{"compound": "InMg5RhSb2Sn2", "space_group": "Pnnm", "method": "ML-r2SCAN+rVV10", "interband contribution to ε2 at 5 eV": 6.1}